# Predictions of a model fitted to DFT for known or invented materials

Al<sub>3</sub>Sc(111) on top of HfO<sub>2</sub>(111) (baddeleyite structure)
functional: ML-r²SCAN+rVV10
remark: this method failed a lab check
work of separation: 1.1 J/m²

tetragonal Ti<sub>2</sub>AgAuSr (space group I-4m2, No. 119)
functional: ML-r²SCAN
bulk modulus: 72 GPa

Bi2OTeSe (space group P4/nmm)
functional: ML-r²SCAN+D4
bulk modulus: 52 GPa

NiTe<sub>2</sub>/WSSe monolayer (S side down) junction
functional: ML-r²SCAN+rVV10 with HSE06 band edges
remark: this method failed a lab check
electron barrier: 0.6 eV